chalcopyrite BeGeAs2, Ge-site vacancy, in the growth that favours it most by ML-r2SCAN with HSE06 band edges (remark: further charges may be stable) -> E_form (E_F at midgap) 1.91 eV
BaY4Si5O17 (space group P21/m), Mg on Y's site, in the growth that favours it most by ML-r2SCAN with HSE06 band edges (remark: further charges may be stable) -> E_form (E_F at midgap) 0.06 eV
CdAg2SiSe3S (space group Cm, No. 8), Ga at the Si position by an ML model of the study of a defect (r2SCAN+rVV10, against HSE06's band edges) (remark: further charges may be stable) -> formation energy of the defect with the Fermi level at mid-gap, under growth conditions that favour it 0.11 eV
BaSi2O2N2 (space group Pbcn, No. 60), Na interstitial, in the growth that favours it most by ML-r2SCAN with HSE06 band edges (remark: further charges may be stable) -> E_form (E_F at midgap) 1.44 eV